melt-quenched amorphous (Al2O3)0.62(P2O5)0.28(Li2O)0.1 was studied in ML-r2SCAN with HSE06's shift (remark: a learned potential made the glass; this method failed a lab check), where its estimated optical gap E_opt from Tauc extrapolation equals 6.5 eV.
Within ML-r²SCAN, a neutral V_{Ru} center in orthorhombic SrRuFe3 (Cmcm, No. 63) (Ru-rich limit) is found to have a formation enthalpy of 1.4 eV.
Within ML-r2SCAN+rVV10, SrThP2Se8 (P42/mbc) is found to have a bulk modulus K of 32 GPa.
Within an ML model of a dielectric-dependent hybrid+SOC, Sr0.5Pb0.5SnO3/AgTa0.75Nb0.25O3 on KTaO3(001) (remark: this method failed a lab check) is found to have an electron barrier from Sr0.5Pb0.5SnO3 into AgTa0.75Nb0.25O3 of -0.5 eV.
Within ML-r2SCAN+rVV10 with HSE06 band edges, InAs(110) deposited on InI(010) is found to have a hole barrier from InAs into InI of 0.0 eV.
Al(001)/MgCO3(10−14) was studied in ML-r2SCAN+rVV10 with HSE06 band edges, where its Schottky barrier to the conduction band equals 2.2 eV.
Within ML-RPBE, the (010) orthorhombic Hf3S4 surface (Cmmm, No. 65) is found to have a RPBE Ead(CH3) of 0.5 eV.
Within an ML model of a dielectric-dependent hybrid+SOC, a La0.5Y0.5Al0.5In0.5O3/Sr0.5Pb0.5HfO3 heterostructure, pseudomorphic on KNbO3(001) (remark: this method failed a lab check) is found to have a hole barrier from La0.5Y0.5Al0.5In0.5O3 into Sr0.5Pb0.5HfO3 of -0.9 eV.